Machine-learning estimates, not calculations

Calculations on vacancy-mediated Sr_C (V_C partner) [+2] in 4H-SiC with ML-predicted r2SCAN yield a migration barrier of 4.97 eV.

Calculations on Sr migration by the vacancy mechanism in Al2O3 in R-3c (corundum, on Al's site, paired with a vacancy of Al, charge -4) with ML-predicted r2SCAN yield an energy barrier for diffusion (excluding formation) of 2.6 eV.